Surrogate-model predictions

Calculations on a TaMg gate electrode on amorphous HfO2, interfacial oxygen 7 nm⁻² with ML-r2SCAN meta-GGA (remark: a learned potential made the glass; this method failed a lab check) yield an effective work function of 3.4 eV.